Estimates, from a fitted model

For each compound: ML-estimated energy gap [eV]; ML-estimated formation enthalpy per atom [eV per atom]; ML-estimated characteristic Debye temperature [kelvin]
Gd₂Mo₄.₇W₀.₃O₁₈, 3.26, -2.40, 330
Gd₂CuS₀.₀₈Se₃.₉₂O₁₂, 3.15, -1.79, 301
R3̄m Ga₆O, 0.90, -0.45, 301
Cmc2₁ Eu₂BeAs₂, 0.78, -1.13, 262
K10Hg3Ge2Se12, 2.09, -1.00, 159
P6₃mc Cd₃AsS₄Cl, 2.59, -0.65, 213
CsZnP, 1.61, -0.54, 243
CdCu2SiSe4, 1.93, -0.48, 238
K₂Ho₂Sb₂S₉, 2.04, -1.23, 218
CuPt₃C₆, 1.34, 0.27, 316
La₁.₉₄Nd₀.₀₆Se₃, 1.80, -2.26, 242
NaYb(PSe3)2, 1.33, -0.84, 176
NdClTe, 1.68, -2.10, 232
SeC4Ge10H10Br2, 2.09, -0.07, 214
BaHfK₂Se₄, 2.81, -1.73, 163
K0.4Rb1.6TiLi2S4, 2.85, -1.53, 230
Cd₀.₉₅Ca₀.₀₅S, 2.53, -0.83, 212
P21/c KY(PS3)2, 3.11, -1.16, 233
LiCaFe₀.₁₅Al₀.₈₅F₆, 5.94, -3.76, 494
Al₀.₉Ga₀.₁As₀.₄₇Sb₀.₅₃, 1.56, -0.39, 326
Ni₀.₈₁Mg₀.₁₉O, 3.91, -1.61, 636
Li2SiF6, 11.89, -3.43, 468
Na₀.₂₃₆Cu₀.₃₅₄Ga₀.₅₇₅Ge₀.₄₂S₂, 2.59, -0.77, 293
HoFe0.7Cr0.3O3, 1.92, -2.95, 469
Y₀.₆Eu₀.₄Ni₃O₄, 1.69, -1.95, 471
In0.15Ga0.85N, 2.77, -0.61, 570
SrGd(FeO3)2, 1.14, -2.54, 463
BaInBO₄, 3.78, -2.66, 340
Nd₃InCuSe₇, 1.73, -1.56, 224
GeC0.8Au0.2, 1.38, 0.35, 352
P2₁/c Ca₂Ta₀.₈₅Nb₀.₁₅CrO₆, 2.68, -3.14, 573
Ba₂MnAg₁.₈₆Se₁.₈₅S₀.₁₅O₂, 1.23, -1.73, 215